Estimates, from a fitted model

Columns: ML-estimated volume per atom [Å³]; ML-estimated thermal conductivity [W m⁻¹ K⁻¹]; ML-estimated T_m [K]; ML-estimated energy of formation [eV per atom]; ML-estimated characteristic Debye temperature [K]
CrNdSrO4 13.01, 2.90, 2400, -3.17, 490
Ag2Y 21.1, 61, 1400, -0.29, 250
hexagonal Be2SrBO3F3 (P6_3, #173) 11.06, 2.80, 1400, -3.43, 520
AgO3 13.10, 5.4, 560, 0.13, 250
Al2Mn3Tb3Ge 20.4, 2.54, 1500, -0.51, 310
Pr2Ge2S7 23.7, 1.05, 1300, -1.37, 270
CsKS (Cmcm) 35.9, 0.89, 990, -1.31, 160
monoclinic H8WSO8 (P2_1/c, #14) 9.97, 1.25, 450, -1.26, 290